## Ge–Se glass (33 at.% Ge and 67 at.% Se)
ML-r²SCAN+D3 results
remark: a learned potential made the glass
formation energy: -0.17 eV/atom

## Cr3WO6 in R-3, No. 148
ML-r²SCAN+U+rVV10 results
estimated band gap: 1.70 eV

## Al0.55Si0.35La0.1Ox glass
an ML model of a learned potential results
density: 3.05 g/cm³

## Be2InSi2N5 in C2
ML-r2SCAN results
electron effective mass: 0.43 m_e

## ordered K0.5Rb0.5SnIrBr6 in P-31c, No. 163
ML-r²SCAN+rVV10 results
formation energy: -0.86 eV/atom

## (10-12) ordered Mg0.3Zn0.7 surface in P63/mmc, No. 194
ML-r2SCAN results
adsorption energy of F by r2SCAN: -1.92 eV

## (0 0 1) HfGeTe3 surface in Pnma, No. 62
ML-r²SCAN+rVV10 results
ionization potential: 4.89 eV

## Hf2Sc2In2S9 in P-4m2
ML-r²SCAN+D4 results
estimated band gap: 0.00 eV

## Zr(0001) on C(110) (diamond structure)
ML-r²SCAN+rVV10 with HSE06 band edges results
electron barrier: 4.17 eV

## K3Ag3As2 in R-3m, No. 166, C_{As}
ML-HSE06 results
remark: further charges may be stable
transition level above valence band (+1/0): 0.26 eV

## Pt3Sn on AlAs(110)
ML-r2SCAN results
interface energy: -0.04 J/m²

## bilayer Ta2BiTe2
ML-r²SCAN+rVV10 results
remark: this method failed a lab check
work of separation: 0.381 J/m²